Surrogate-model predictions for real and hypothetical materials (not calculations)

We ran an ML model of a learned potential on amorphous 50.8La2O3–36.1GeO2–13.1Al2O3 (mol%) and found that its density is 5.3 g/cm³.
We ran ML-r2SCAN+rVV10 on a film of TiSi2(111) [Fddd] on AlP(110) (remark: this method failed a lab check) and found that its work of separation is 1.1 J/m².
We ran ML-r2SCAN+rVV10 on Rb2CeI2Cl4 [I4/mmm] and found that its formation energy is -2.1 eV per atom.
When an Au(111) contact to Al4C3(0001), fit 2 is calculated with ML-r2SCAN+rVV10 with HSE06 band edges (remark: this method failed a lab check), the electron barrier is 1.3 eV.
We ran ML-r2SCAN+rVV10 on the (10-10) La3PoI7 surface [P3m1, No. 156] and found that its surface energy is 0.3 J/m².
We ran ML-r²SCAN on Cd3Mg13O16 [Pmm2] (temperature: 300) and found that its mean lattice thermal conductivity with one isotope of each element at 300 K by the Boltzmann equation in r2SCAN is 10 W/(m K).
When a Th(110) contact to ZnTe(110) is calculated with ML-r2SCAN+rVV10 with HSE06 band edges (remark: this method failed a lab check), the electron barrier is 0.9 eV.
When Sb2SiTe4 (2L) is calculated with ML-r2SCAN+rVV10 (remark: this method failed a lab check), the work of separation is 0.33 J/m².
When amorphous P36Sb23Lu19Se22 is calculated with ML-r²SCAN (remark: a learned potential made the glass), the static dielectric constant is 23.
When LiBaAgSiS4 [I-4] is calculated with ML-r²SCAN, the mean electron effective mass is 0.4 electron masses.
We ran ML-r²SCAN on amorphous Te46Al40Ta14 oxide (remark: a learned potential made the glass) and found that its predicted gap with tail states is 2.8 eV.
When a chlorine vacancy (V_Cl) in RbAgYCl5 [C2/c, No. 15] is calculated with ML-DD-RSH-CAM (remark: further charges may be stable), the transition level above valence band (0/-1) is 5.5 eV.